Calculated results with some random noise added

When the first-neighbour pair formed by Ti on the Hf sublattice and interstitial H in o-HfO2 in Pca21 is calculated with approximate HSE06, the binding energy of the -2 complex is -0.01 eV.